ML estimates for known or invented materials:

compound, space group, method, imaginary part of the dielectric constant due to interband transitions at 1.25 eV
La₅YTi₄B₂N₈, I4/mmm, ML-r²SCAN, 13.5